formula & symmetry & system & method & result \\
\hline
P (elemental phosphorus) & Cmce & dilute Rh solute & ML-r2SCAN+rVV10 & solution energy referenced to the solute's elemental chemical potential 0.2 eV \\
Sm₂In₄Ni₉Pt₉ intermetallic & P4mm & (001) slab & ML-r2SCAN & WF 3.9 eV \\
IrSc & Pm-3m & - & ML-r2SCAN & average linear thermal expansion coefficient at 300 K 8 ppm/K \\
YSi contact to H-terminated diamond (111) & - & - & ML-r2SCAN & interfacial energy per unit area (γ_int) 0.2 J/m^2 \\